Predictions of a model fitted to DFT for real and hypothetical materials

Q: What does ML-r²SCAN+rVV10 give for rhombohedral CaPtF$_6$ (01$\bar{1}$2) on hexagonal Ti$_2$GaC (0001)?
A: The shortest distance across is 2.0 Å.

Q: What does ML-r²SCAN+rVV10 give for Pnma Ni2Si(001) on R-3m LiCoO2(0001)?
A: The shortest distance across is 2.0 Å.

Task: estimate the ML-r²SCAN+rVV10 result for cubic LiBr (110) on tetragonal PbTiO$_3$ (100).
Answer: shortest distance across 2.0 Å

Q: What does ML-r²SCAN+rVV10 give for cubic Ca (111) on tetragonal CuGaS$_2$ (101)?
A: The shortest distance across is 2.6 Å.

Q: What does ML-r²SCAN+rVV10 give for hexagonal Sc$_5$Si$_3$ (0001) on tetragonal TaAs (101)?
A: The shortest distance across is 2.5 Å.

Task: estimate the ML-r²SCAN+rVV10 result for Fm-3m Pt(100) on F-43m InP(100).
Answer: shortest distance across 2.3 Å

Task: estimate the ML-r²SCAN+rVV10 result for cubic Ge (110) on antifluorite K$_2$Te (110).
Answer: shortest distance across 2.7 Å

Q: What does ML-r²SCAN+rVV10 give for M'-type GdTaO$_4$ (001) on trigonal Ho$_2$O$_2$Se (0001)?
A: The shortest distance across is 2.2 Å.

Q: What does ML-r²SCAN+rVV10 give for Fm-3m PbSe(111) on Pm-3m LaAlO3(110), fit 2?
A: The shortest distance across is 2.6 Å.

Task: estimate the ML-r²SCAN+rVV10 result for rhombohedral RbHoSe$_2$ (0001) on cubic Bi$_4$Si$_3$O$_{12}$ (100).
Answer: shortest distance across 2.6 Å

Task: estimate the ML-r²SCAN+rVV10 result for Fm-3m GeTe(100) on Pnna GeAsSe(001).
Answer: shortest distance across 3.4 Å

Task: estimate the ML-r²SCAN+rVV10 result for orthorhombic ZrGe$_2$ (001) on orthorhombic Ca$_2$Sn (001).
Answer: shortest distance across 2.7 Å

Q: What does ML-r²SCAN+rVV10 give for trigonal SrMg$_2$Sb$_2$ (10$\bar{1}$1) on hexagonal GaN (11$\bar{2}$0)?
A: The shortest distance across is 2.0 Å.

Q: What does ML-r²SCAN+rVV10 give for hexagonal Co (10$\bar{1}$0) on tetragonal SnO$_2$ (110)?
A: The shortest distance across is 1.9 Å.

Task: estimate the ML-r²SCAN+rVV10 result for cubic SnF$_3$ (100) on rhombohedral Sb$_2$TeSe$_2$ (0001).
Answer: shortest distance across 3.3 Å

Task: estimate the ML-r²SCAN+rVV10 result for rhombohedral InBO$_3$ (10$\bar{1}$1) on ferroelectric orthorhombic HfO$_2$ (100).
Answer: shortest distance across 2.0 Å

Q: What does ML-r²SCAN+rVV10 give for hexagonal CaAgAs (0001) on monoclinic Ir$_4$Si$_5$ (001)?
A: The shortest distance across is 2.4 Å.

Task: estimate the ML-r²SCAN+rVV10 result for Fm-3m SrF2(110) on P63/mmc LiNbO2(0001), fit 2.
Answer: shortest distance across 1.8 Å

Q: What does ML-r²SCAN+rVV10 give for cubic LaS (100) on palmierite-type Sr$_3$V$_2$O$_8$ (0001)?
A: The shortest distance across is 2.4 Å.

Q: What does ML-r²SCAN+rVV10 give for P42/mnm TiO2(100) on P63/mmc MoSe2(0001)?
A: The shortest distance across is 3.1 Å.

Task: estimate the ML-r²SCAN+rVV10 result for orthorhombic Ir$_3$Si$_4$ (100) on fcc Cu (100).
Answer: shortest distance across 2.2 Å

Q: What does ML-r²SCAN+rVV10 give for orthorhombic BaI$_2$ (101) on rhombohedral InGaZnO$_4$ (11$\bar{2}$0)?
A: The shortest distance across is 2.6 Å.

Task: estimate the ML-r²SCAN+rVV10 result for cubic MgS (100) on rhombohedral CaCN$_2$ (01$\bar{1}$2).
Answer: shortest distance across 2.2 Å

Q: What does ML-r²SCAN+rVV10 give for cubic Cs$_2$TeBr$_6$ (111) on orthorhombic Cu$_2$CdGeS$_4$ (010)?
A: The shortest distance across is 3.0 Å.

Task: estimate the ML-r²SCAN+rVV10 result for cubic BaSnO$_3$ (110) on rhombohedral RbDyS$_2$ (10$\bar{1}$1).
Answer: shortest distance across 2.3 Å

Task: estimate the ML-r²SCAN+rVV10 result for NaCl-type NaI (100) on rhombohedral Ba$_3$Nb$_2$O$_8$ (0001).
Answer: shortest distance across 2.3 Å

Task: estimate the ML-r²SCAN+rVV10 result for R-3m Ba3V2O8(01-12) on I-42d CuGaSe2(101).
Answer: shortest distance across 1.9 Å

Q: What does ML-r²SCAN+rVV10 give for α-Co$_2$Si (001) on orthorhombic SrZrO$_3$ (001)?
A: The shortest distance across is 1.7 Å.

Task: estimate the ML-r²SCAN+rVV10 result for orthorhombic Hf$_3$AlN (001) on cubic ZrN (100).
Answer: shortest distance across 2.2 Å

Q: What does ML-r²SCAN+rVV10 give for tetragonal Hf$_3$Ge$_2$ (100) on orthorhombic Au$_2$O$_3$ (010)?
A: The shortest distance across is 1.9 Å.

Q: What does ML-r²SCAN+rVV10 give for M-NdNbO$_4$ (22$\bar{1}$) on orthorhombic La$_3$TaO$_7$ (110)?
A: The shortest distance across is 2.2 Å.

Q: What does ML-r²SCAN+rVV10 give for B1 HoN (100) on NaCl-type LiI (110), fit 2?
A: The shortest distance across is 2.0 Å.